Formula & Space group & Method & Absorptive part of the interband relative permittivity at 5 eV \\
\hline
Zn$_8$BiGa$_5$ & I$\bar{4}$ & ML-r2SCAN meta-GGA & 3.1 \\